{"formula": "lead(111)–lanthanum gallate (120) interface", "xc": "ML-r²SCAN+rVV10", "remark": "this method failed a lab check", "equilibrium contact angle [°]": 82}
{"formula": "tungsten(110)–ruthenium diboride (110) interface", "xc": "ML-r²SCAN+rVV10", "remark": "this method failed a lab check", "equilibrium contact angle [°]": 72}
{"formula": "Cu₃Au(111)–yttrium oxyfluoride (0001) interface", "xc": "ML-r²SCAN+rVV10", "remark": "this method failed a lab check", "equilibrium contact angle [°]": 137}
{"formula": "Pb(111) on Ca-ended CaTiO3(010) (orthorhombic perovskite structure)", "xc": "ML-r²SCAN+rVV10", "remark": "this method failed a lab check", "equilibrium contact angle [°]": 81}
{"formula": "silver(111)–lithium tantalate (10−10) interface", "xc": "ML-r²SCAN+rVV10", "remark": "this method failed a lab check", "equilibrium contact angle [°]": 120}
{"formula": "Os(0001) on GaN(10−10) (wurtzite structure)", "xc": "ML-r²SCAN+rVV10", "remark": "this method failed a lab check", "equilibrium contact angle [°]": 109}
{"formula": "iridium(001)–Zr-terminated zirconium diboride (0001) interface", "xc": "ML-r²SCAN+rVV10", "remark": "this method failed a lab check", "equilibrium contact angle [°]": 29}
{"formula": "thallium(0001)–yttrium orthoaluminate (010) interface", "xc": "ML-r²SCAN+rVV10", "remark": "this method failed a lab check", "equilibrium contact angle [°]": 0}
{"formula": "lead(111)–MoSi-terminated trimolybdenum silicide (001) interface", "xc": "ML-r²SCAN+rVV10", "remark": "this method failed a lab check", "equilibrium contact angle [°]": 0}
{"formula": "CuPd(110)–potassium chloride (110) interface", "xc": "ML-r²SCAN+rVV10", "remark": "this method failed a lab check", "equilibrium contact angle [°]": 135}
{"formula": "copper(001)–Ti-terminated titanium aluminum carbide 312 (0001) interface", "xc": "ML-r²SCAN+rVV10", "remark": "this method failed a lab check", "equilibrium contact angle [°]": 1}
{"formula": "calcium(001)–O-terminated PdCoO₂(0001) interface", "xc": "ML-r²SCAN+rVV10", "remark": "this method failed a lab check", "equilibrium contact angle [°]": 0}
{"formula": "nickel(111)–tantalum hemicarbide (01−11) interface", "xc": "ML-r²SCAN+rVV10", "remark": "this method failed a lab check", "equilibrium contact angle [°]": 41}
{"formula": "Ir(111) on BaF2(110) (fluorite structure)", "xc": "ML-r²SCAN+rVV10", "remark": "this method failed a lab check", "equilibrium contact angle [°]": 146}
{"formula": "NiAl(110) on LiNbO3(11−20) (lithium niobate structure)", "xc": "ML-r²SCAN+rVV10", "remark": "this method failed a lab check", "equilibrium contact angle [°]": 117}
{"formula": "iron(110)–Li-terminated lithium aluminate (101) interface", "xc": "ML-r²SCAN+rVV10", "remark": "this method failed a lab check", "equilibrium contact angle [°]": 131}